Surrogate-model predictions

Compound  Space group  Case  Method  Remark  Result
c-BN  -  Hf occupying one B site and the O_N substitutional defect on neighbouring sites  ML-estimated HSE06  -  binding energy associated with Hf_B(-1) + O_N(-1) → Hf_B–O_N(-2) 3.32 eV
wurtzite GaN  P63mc  Be_i-H_i complex  ML-predicted HSE06  -  binding energy for E_F pinned at the conduction band's bottom 2.06 eV
β-Ga2O3  -  Ca_Ga-Se_O pair  estimated HSE06  shallow levels aren't counted  transition level above valence band (+4/+3) 0.61 eV
m-HfO2  -  nearest-neighbor pair of a W_Hf substitution and Na in place of one Hf atom  ML-estimated HSE06  -  fixed-charge binding energy (q = -4) -0.59 eV